Parameter used for Ni3Ge2Si3 — ML-estimated volume per atom: 13.10 Å³ per atom
> what's the room-temperature ML-estimated volume per atom of Bi2LaBrO4?
18.8 Å³ per atom
ZnSr2As2 (No. 72) / ML-estimated volume per atom / 28.2 Å³
In addition, the ML-estimated atomic volume Ω of Er3P3Pd4 (No. 62) is 17.6 Å³ per atom.
The ML-estimated volume per atom of C7H6SeClN2F is roughly 12.02 Å³.
Per our discussion, Ag3NdB has an ML-estimated average atomic volume of 18.06 Å³.
ErBSiO5: ML-estimated average volume per atom = 10.23 Å³